Machine-learning estimates, not calculations

We ran ML-predicted HSE06 on the first-neighbour pair formed by Bi occupying one Si site and a single Li atom replacing Si in 4H-SiC and found that its binding energy (positive if they attract) (between neutral defects) is 2.77 eV.
When a complex of Y occupying one Ga site and Si occupying one Ga site at nearest-neighbour separation in wurtzite GaN [P63mc] is calculated with estimated HSE06, the binding energy for Si_Ga(+1) + Y_Ga(0) → Si_Ga–Y_Ga(+1) is 0.14 eV.
When the Ag-on-Si substitution paired with the Ga-on-Si substitution at nearest-neighbour distance in silicon is calculated with ML-estimated HSE06, the fixed-charge binding energy (q = +1) is 1.28 eV.
We ran estimated HSE06 on a La atom occupying an Al site beside Ga at an Al site in 2H-AlN and found that its fixed-charge binding energy for Ga_Al(0) + La_Al(0) → Ga_Al–La_Al(0) is 0.02 eV.
We ran ML-HSE06 on As at a site normally held by Zr in the first coordination shell of substitutional Ta on the Zr site in monoclinic ZrO2 and found that its energy lowering upon pairing, As_Zr(-1) + Ta_Zr(+1) → As_Zr–Ta_Zr(0) is 0.3 eV.
When a complex of scandium replacing an aluminum atom and interstitial cobalt in sapphire (Al2O3) is calculated with ML-predicted HSE06, the fixed-charge binding energy (q = -3) is 0.98 eV.
We ran ML-HSE06 on the complex formed by interstitial vanadium and a nitrogen vacancy in cubic BN and found that its pairing energy (V<sub>N</sub><sup>+1</sup> + vanadium<sub>i</sub><sup>0</sup> -> (V<sub>N</sub>-vanadium<sub>i</sub>)<sup>+1</sup>, positive = bound) is 4.37 eV.
When the nearest-neighbour configuration of substitutional Zn on the Ga site and F at an interstitial site in zinc-blende GaAs is calculated with ML-predicted HSE06, the equilibrium binding energy at the valence band's top is 0.43 eV.
We ran ML-predicted HSE06 on a Mn_i interstitial beside a Nb_Hf substitution in monoclinic HfO2 [P21/c] and found that its binding energy (positive if they attract) (Nb_Hf(+1) + Mn_i(+1) → Nb_Hf–Mn_i(+2)) is 0.07 eV.
When the F_i defect and Li on the W sublattice side by side in bulk 2H-WSe2 is calculated with ML-predicted HSE06, the equilibrium binding energy at mid-gap is 0.49 eV.
We ran surrogate HSE06 on a complex of one Al atom in place of a host Si atom and one O atom in place of a host N atom at nearest-neighbour separation in β-Si3N4 [P63/m] and found that its energy gain upon Al_Si(-1) + O_N(+1) → Al_Si–O_N(0) is 1.3 eV.
We ran ML-HSE06 on the In_C-P_C pair in diamond (C) and found that its binding energy (positive if they attract) (In_C(-1) + P_C(0) + e⁻ → In_C–P_C(-2)) is -0.97 eV.
We ran surrogate HSE06 on a single F atom replacing P next to one Ag atom in place of a host Ga atom in zinc-blende GaP and found that its binding energy at E_F = mid-gap is 2.32 eV.
We ran estimated HSE06 on a nearest-neighbor pair of a Zn atom occupying a Zr site and Mg substituting for Zr in ZrSiO4 [I41/amd] and found that its binding energy when E_F lies at the valence band's top is 0.41 eV.
We ran ML-HSE06 on C substituting for O adjacent to substitutional Ag on the Be site in wurtzite BeO and found that its equilibrium binding energy at the valence band's top is 1.97 eV.
We ran estimated HSE06 on the N_i defect as a nearest neighbour of a single C atom replacing O in bixbyite In2O3 and found that its binding energy of the +3 complex is 3.49 eV.
When the Co_i-H_i complex in bulk 2H-WS2 is calculated with ML-predicted HSE06, the reaction energy gain for Co_i(+1) + H_i(+1) → Co_i–H_i(+2) is -0.24 eV.
When Be on Ge's site next to Ga on Ge's site in zinc-blende SiGe [F-43m] (an ordered alloy) is calculated with surrogate HSE06, the binding energy (positive if they attract) (Fermi level at the conduction band's bottom) is -0.63 eV.
We ran surrogate HSE06 on the Cu interstitial as a nearest neighbour of interstitial Co in zinc-blende ZnS [F-43m] and found that its association energy for Co_i(+1) + Cu_i(-1) → Co_i–Cu_i(0) is 1.05 eV.
When substitutional O on the P sublattice next to a C_i interstitial in zinc-blende InP is calculated with ML-estimated HSE06, the charge-neutral pair binding energy is 1.6 eV.
When the nearest-neighbour configuration of Ge at a site normally held by Zn and a vacancy left by a missing Te atom in cubic ZnTe is calculated with surrogate HSE06, the energy lowering upon pairing, Ge_Zn(0) + v_Te(0) → Ge_Zn–v_Te(0) is 0.76 eV.
We ran surrogate HSE06 on the first-neighbour pair formed by S on the Ge sublattice and the Ge_i defect in Ge-I and found that its binding energy at E_F = the valence band's top is 1.24 eV.
When one Al atom in place of a host Si atom adjacent to substitutional B on the Si site in HfSiO4 [I41/amd] is calculated with ML-estimated HSE06, the binding energy (positive if they attract) (Fermi level at mid-gap) is -0.23 eV.
When Lu on Zr's site next to Ta on Zr's site in Hf0.5Zr0.5O2 in hafnia's polar orthorhombic form, with Hf and Zr in alternate (001) planes is calculated with ML-HSE06, the binding energy (positive if they attract) (Lu_Zr(0) + Ta_Zr(+1) → Lu_Zr–Ta_Zr(+1)) is 0.07 eV.